Machine-learning estimates, not calculations

| compound | method | remark | result |
|---|---|---|---|
| chromium(110) covered by Ta₆S(001) | ML-estimated r2SCAN+rVV10 | - | work per unit area to separate the interface into two free surfaces 4.3 J/m2 |
| Pm-3m PdCu3(100) on P6/mmm NdGa2(10-12) | ML-estimated r2SCAN+rVV10 | - | work per unit area to separate the interface into two free surfaces 2.9 J/m2 |
| AgMg(110)/rhombohedral trifluoride-type aluminum fluoride (11−20) | ML-estimated r2SCAN+rVV10 | this method failed a lab check: a work of adhesion's change between two substrates | reversible work per unit area to separate the interface into two free surfaces 0.5 J/m2 |
| nickel(111)/Ti-terminated Mn5Si3-type pentatitanium trisilicide (0001) | ML-estimated r2SCAN+rVV10 | this method has passed no lab check, and failed one on pairs that react | reversible work per unit area to separate the interface into two free surfaces 3.8 J/m2 |
| Nb₃Si(100) covered by ErMg(100) | ML-estimated r2SCAN+rVV10 | - | work per unit area to separate the interface into two free surfaces 3.3 J/m2 |
| thallium chloride (100) covered by Ta₂Te₃(20-1) | ML-estimated r2SCAN+rVV10 | this method failed a lab check: work of separation | work per unit area to separate the interface into two free surfaces 0.3 J/m2 |
| cubic lanthanum(100) covered by lanthanum tristannide (100) | ML-estimated r2SCAN+rVV10 | - | work per unit area to separate the interface into two free surfaces 2.3 J/m2 |
| P63/mmc AuSn(10-10) on I4/mcm TlInTe2(110) | ML-estimated r2SCAN+rVV10 | this method failed a lab check: work of separation | work per unit area to separate the interface into two free surfaces 0.9 J/m2 |
| germanium difluoride (101) covered by gold(111) | ML-estimated r2SCAN+rVV10 | this method failed a lab check: work of separation | work per unit area to separate the interface into two free surfaces 0.6 J/m2 |
| Al3Sc(111) on LaInO3(001) (orthorhombic perovskite structure) | ML-estimated r2SCAN+rVV10 | this method failed a lab check: a work of adhesion's change between two substrates | reversible work per unit area to separate the interface into two free surfaces 2.2 J/m2 |
| gold(100) covered by bismuth(01-12) | ML-estimated r2SCAN+rVV10 | - | work per unit area to separate the interface into two free surfaces 1.6 J/m2 |
| rubidium iodide (100) covered by cubic lanthanum aluminate (110) | ML-estimated r2SCAN+rVV10 | - | work per unit area to separate the interface into two free surfaces 0.3 J/m2 |
| hexagonal carbon(0001) covered by PtSb(10-11) | ML-estimated r2SCAN+rVV10 | - | work per unit area to separate the interface into two free surfaces 0.4 J/m2 |
| MgMoN₂(0001) covered by Ru₂Si(010) | ML-estimated r2SCAN+rVV10 | this method failed a lab check: work of separation | work per unit area to separate the interface into two free surfaces 2.2 J/m2 |
| protactinium(101) covered by HfW₂(100) | ML-estimated r2SCAN+rVV10 | - | work per unit area to separate the interface into two free surfaces 4.7 J/m2 |
| calcium hydride (011) covered by PrMg(100) | ML-estimated r2SCAN+rVV10 | this method failed a lab check: work of separation | work per unit area to separate the interface into two free surfaces 1.1 J/m2 |